Machine-learning estimates, not calculations

Calculations on SrMg2Bi2 (10-11) [P-3m1] on a HfGeO4 (103) [I4_1/a] substrate with ML-predicted r²SCAN+rVV10 yield a work of separation W_sep of 1.8 J/m². Calculations on Tc (10-10) [P6_3/mmc] on a Ba2In2O5 (100) [Ima2] substrate with ML-predicted r²SCAN+rVV10 (remark: this method failed a lab check: work of separation) yield a work of separation W_sep of 2.6 J/m².